1. Be3PON3 [#36]: ML-r²SCAN+rVV10 effective mass of electrons 0.57 m0
2. ZnBa2TeO6 [#12], tellurium self-interstitial (Te(i)), at the defect's most favorable μ limit: ML-r²SCAN with HSE06 band edges (remark: further charges may be stable) defect formation energy with EF halfway between the VBM and CBM 4.89 eV
3. Pd(100)/monolayer PbI2: ML-r²SCAN+rVV10 with HSE06 band edges (remark: this method failed a lab check) barrier height ΦBn 1.00 eV
4. monolayer PtSe2 on Ti(10-11): ML-r²SCAN+rVV10 unrelaxed interfacial cleavage energy 5.02 J/m^2
5. ordered Hf0.125Zr0.875OSe [#146], (02-21) slab, from the bulk band edges: ML-HSE06 ionization energy 6.26 eV
6. Rh(111)/B2O3(01−11): ML-r²SCAN+rVV10 with HSE06 band edges barrier height ΦBn 3.61 eV
7. ZnPd4 [#15], (001) slab: ML-RPBE vacuum work function 4.73 eV
8. non-crystalline Sb0.03Te0.94S0.03: ML-r²SCAN+rVV10 (remark: a learned potential made the glass) modulus of elasticity in tension 19.1 GPa
9. Al0.5625Ga0.4375P/In0.375Al0.625P interface, pseudomorphic on GaAs0.25P0.75(110): ML-HSE06+SOC (remark: this method failed a lab check) valence band offset Ev(first layer) − Ev(second layer) -0.14 eV
10. ZrSiTe/monolayer BiOCl: ML-r²SCAN+rVV10 unrelaxed interfacial cleavage energy 0.20 J/m^2
11. ordered In0.125Ga0.875Sb [#216], indium interstitial migration, ion charge: 3, path: the easiest: ML-r²SCAN+rVV10 on a learned potential's paths activation barrier for hopping 0.71 eV
12. W(110) [Im-3m] on orthorhombic La3TaO7(100): ML-r²SCAN+rVV10 (remark: this method failed a lab check) work of separation 1.07 J/m^2
13. RhIrLi2Se2S2 [#2], T = 300 K: ML-r2SCAN lattice thermal conductivity without isotope scattering 7.3 W/(m K)
14. Fe4Ti [#62]: ML-r2SCAN shear modulus G 68 GPa
15. BiCa3N [#221], iron incorporated on the bismuth sublattice (Fe(Bi)): ML-r²SCAN with HSE06 band edges (remark: further charges may be stable) (1+/0) defect level above the top of the valence band 0.17 eV
16. TaGe2/AlN(000-1): ML-r2SCAN interface energy E_int 2.50 J/m^2
17. AgGaSe2 [P-1]: ML-r²SCAN+rVV10 hole mass 0.78 m0
18. GaKSb4 [#62], (001) slab: ML-r2SCAN surface formation energy 0.43 J/m^2
19. Ga4Pd3CoY2 [#115]: ML-r2SCAN K0 114 GPa
20. CuCsPo3Se [#19], (010) slab, from the bulk band edges: ML-r²SCAN+rVV10 ionization energy 4.18 eV
21. Zn10ScLuTe8O5 [#19]: ML-r2SCAN K0 60 GPa
22. ZrPdPt2 [P4/mmm]: ML-r2SCAN enthalpy of formation -1.04 eV per atom
23. GeS [#62], (110) slab, from the bulk band edges: ML-HSE06 ionization energy 5.45 eV
24. ZrN(100)/monolayer HfSe2: ML-r²SCAN+rVV10 unrelaxed interfacial cleavage energy 1.46 J/m^2